Surrogate-model predictions

With ML-estimated r2SCAN+rVV10, we obtain for rhombohedral Ba₂NF(0001) covered by cubic LaMg(100) (remark: this method failed a lab check: work of separation) a work of separation of 0.93 J/m².
Calculations on Pnnm RuAs2(010) on F-43m ZrCoBi(110) with ML-estimated r2SCAN+rVV10 yield a work of separation of 1.93 J/m².
With ML-estimated r2SCAN+rVV10, we obtain for cubic TaRuSb(110) covered by cubic lithium chloride (100) a work of separation of 0.61 J/m².
Calculations on trigonal palladium ditelluride (0001) covered by hexagonal Y₅Ge₃(0001) with ML-estimated r2SCAN+rVV10 yield a work of separation of 2.6 J/m².
Calculations on tetragonal Ba₂OTe(001) covered by rhombohedral indium fluoride (101̄4) with ML-estimated r2SCAN+rVV10 yield a work of separation of 1.13 J/m².
With ML-estimated r2SCAN+rVV10, we obtain for orthorhombic AlO₂H(100) covered by orthorhombic barium zinc fluoride (010) a work of separation of 0.9 J/m².
Calculations on calcium(001) on yttrium tantalate (010) (M′-fergusonite structure) with ML-estimated r2SCAN+rVV10 (remark: this method failed a lab check: a work of adhesion's change between two substrates) yield a work of separation of 1.05 J/m².
With ML-estimated r2SCAN+rVV10, we obtain for orthorhombic ScAlN₂(010) [wurtzite (10-10)] covered by cubic beryllium selenide (100) a work of separation of 2.57 J/m².
With ML-estimated r2SCAN+rVV10, we obtain for orthorhombic lanthanum ferrite (100) covered by tetragonal V₃B₂(100) (remark: this method failed a lab check: work of separation) a work of separation of 3.09 J/m².
Calculations on cubic yttrium antimonide (100) covered by cubic YPd₃(100) with ML-estimated r2SCAN+rVV10 yield a work of separation of 2.4 J/m².
With ML-estimated r2SCAN+rVV10, we obtain for cubic calcium(110) covered by cubic rhodium(111) a work of separation of 3.05 J/m².
Calculations on I41/amd ThCl4(101) on I4/mmm Ca4As2O(101) with ML-estimated r2SCAN+rVV10 yield a work of separation of 0.67 J/m².
Calculations on orthorhombic tantalum monoboride (111) covered by titanium disilicide (010) (Fddd) with ML-estimated r2SCAN+rVV10 yield a work of separation of 3.79 J/m².
Calculations on cubic ytterbium(110) covered by hexagonal Ti₂AlC(0001) with ML-estimated r2SCAN+rVV10 yield a work of separation of 2 J/m².
Calculations on cubic copper disulfide (110) covered by hexagonal hafnium(0001) with ML-estimated r2SCAN+rVV10 yield a work of separation of 4.77 J/m².
Calculations on cubic ScNi₂(100) covered by cubic Co₂FeAl(111) with ML-estimated r2SCAN+rVV10 yield a work of separation of 4.18 J/m².
With ML-estimated r2SCAN+rVV10, we obtain for orthorhombic barium zinc oxysulfide (110) covered by tetragonal tin(101) (remark: this method failed a lab check: work of separation) a work of separation of 1.02 J/m².
Calculations on cubic rhodium(100) covered by orthorhombic Ir₂Si(001) with ML-estimated r2SCAN+rVV10 yield a work of separation of 4.69 J/m².
With ML-estimated r2SCAN+rVV10, we obtain for tetragonal CdZnTe₂(001) [zincblende (100)] covered by cubic niobium nitride (100) (remark: this method failed a lab check: work of separation) a work of separation of 0.95 J/m².
Calculations on cubic sodium oxide (111) covered by orthorhombic potassium triselenide (110) with ML-estimated r2SCAN+rVV10 yield a work of separation of 0.32 J/m².
Calculations on rhombohedral sodium azide (112̄0) covered by cubic radium(110) with ML-estimated r2SCAN+rVV10 (remark: this method failed a lab check: work of separation) yield a work of separation of 0.53 J/m².
Calculations on cadmium(0001) on silica(001) (α-cristobalite structure) with ML-estimated r2SCAN+rVV10 (remark: this method failed a lab check: a work of adhesion's change between two substrates) yield a work of separation of 0.91 J/m².
With ML-estimated r2SCAN+rVV10, we obtain for cubic cesium lead fluoride (110) covered by hexagonal technetium(101̄1) (remark: this method failed a lab check: work of separation) a work of separation of 0.98 J/m².
Calculations on cubic carbon(111) covered by orthorhombic tantalum monoboride (001) with ML-estimated r2SCAN+rVV10 (remark: this method failed a lab check: work of separation) yield a work of separation of 5.91 J/m².